Surrogate-model predictions

Task: estimate the ML-HSE06 result for In on C's site next to Sn on C's site in 4H-SiC.
Answer: binding energy at E_F = mid-gap 0.27 eV

Task: estimate the ML-HSE06 result for the V_O-C_i pair in α-Al2O3.
Answer: binding energy (positive if they attract) (v_O(+2) + C_i(+4) → v_O–C_i(+6)) -2.36 eV

Q: What does ML-predicted HSE06 give for a nearest-neighbor pair of a Be atom occupying a Si site and substitutional Be on the Si sublattice in α-quartz SiO2 (remark: shallow levels aren't counted)?
A: The ε(-3/-4) above the valence band maximum is 4.87 eV.

Task: estimate the ML-HSE06 result for an interstitial Cu atom and an extra Fe atom between lattice sites side by side in monoclinic HfO2 in P21/c (remark: shallow levels aren't counted).
Answer: +3/+2 thermodynamic level (from VBM) 2.23 eV

Q: What does ML-predicted HSE06 give for Al on Zn's site next to interstitial Ni in wurtzite ZnO?
A: The pair binding energy at total charge +2 is -0.67 eV.

Task: estimate the ML-HSE06 result for the nearest-neighbour pair of Zn at a site normally held by Hf and the La-on-Hf substitution in HfZrO4 in Pc (an ordered alloy).
Answer: Fermi-level-dependent binding energy at the host's own trapped hole's level 0.81 eV

Q: What does surrogate HSE06 give for the N_O-Ni_i complex in monoclinic ZrO2?
A: The binding energy (positive if they attract) (Fermi level at the conduction band's bottom) is 0.13 eV.